Machine-learning estimates, not calculations

ML-r²SCAN+rVV10 run on P-3m1 SrMg2As2(0001) on R-3m Sr2NI(11-20) finished: work of separation = 0.9 J m⁻²
ML-r²SCAN+rVV10 run on Nb3Sn(100) (Pm-3n) grown on Ti3AlC(100) (Pm-3m) finished: work of separation = 3.3 J m⁻²
ML-r²SCAN+rVV10 run on ZrSi(010) (Cmcm) grown on NbPd3(001) (I4/mmm) finished: work of separation = 4.9 J m⁻²
ML-r²SCAN+rVV10 run on CdTe(100) (F-43m) grown on Ba2ZnN2(101) (I4/mmm) finished: work of separation = 1.1 J m⁻²
ML-r²SCAN+rVV10 run on R3m GeTe(11-20) on I-42d CuAlTe2(110) finished: work of separation = 0.7 J m⁻²
ML-r²SCAN+rVV10 run on Mo(110) (Im-3m) grown on MoGe2(100) (Pnma) finished: work of separation = 3.9 J m⁻²
ML-r²SCAN+rVV10 run on Ce(111) in contact with TaN-terminated Ta2N(−12−11) (remark: this method has passed no lab check, and failed one on pairs that react) finished: work of separation = 3.1 J m⁻²
ML-r²SCAN+rVV10 run on YCu5(0001) (P6/mmm) grown on C(100) (Fd-3m) (remark: this method failed a lab check: work of separation) finished: work of separation = 3.5 J m⁻²